Estimates for ideal, clean interfaces

ML-estimated r2SCAN+rVV10 run on cubic ScAl3(110) deposited on hexagonal Tc(0001) finished: work of separation = 3.68 J/m2